Surrogate-model predictions

Calculations on Ta2O5(100) covered by YZn(110) with surrogate r²SCAN+rVV10 (remark: this method failed a lab check: work of separation) yield a work of separation per unit area of 1.77 J m-2. With surrogate r²SCAN+rVV10, we obtain for InN(0001)B covered by PaN(111) (remark: this method failed a lab check: work of separation) a work of separation per unit area of 6.57 J m-2.